formula & symmetry & system & functional & result \\
\hline
Y5Be6 & Cmmm & - & ML-r2SCAN & small-sphere absorption in water over the 400–700 nm range 29.9 μm²/μm³ \\
C16H19ClO2S & P-1 & - & ML-r²SCAN and r²SCAN+rVV10 & optical birefringence 0.230 \\
Sr28ZrAl35Ag9 & R3m & - & ML-r2SCAN & ε′(633 nm) -2.4 \\
Y5Zr6Cu2Si2Pt7 & Fmmm & - & ML-r2SCAN & imaginary part of the interband dielectric function at 2 eV 18.2 \\
Al1 Ga1 S2 Se1 & Cc & - & ML-r2SCAN & κ_min 0.683 W/m-K \\
Br1 I1 Ra1 & Pnma & - & ML-r²SCAN+rVV10 shifted to the HSE06 gap & absorption threshold for vertical transitions at α = 1 μm⁻¹ 5.21 eV \\
F6 Pb2 Zn1(010) & P-1 & from the bulk band edges & ML-HSE06 & conduction band minimum below the vacuum level 2.20 eV \\
In2 Mg1 Sn2 & P4/mbm & - & ML-r2SCAN & luminous transmittance of a 10 nm thick film 12.3 % \\
Po1 Si1 & R3m & - & ML-r²SCAN+rVV10 & imaginary part of the interband dielectric function at 5 eV 5.35 \\
La1 Pd1 Pt2 Si2 & P-3m1 & - & ML-r2SCAN & imaginary part of the interband dielectric function at 1.5 eV 16.0 \\
Ge1 In12 Li4 Se22 & C2/c & - & ML-r²SCAN + spin-orbit coupling & spin-splitting parameter α of the conduction band 0.0000 eV Å \\
Al2 Ca2 Co1 Cu2 O5 Se2 & C2/c & - & ML-r2SCAN & vibrational contribution to the free energy at 600 K -82 meV per atom \\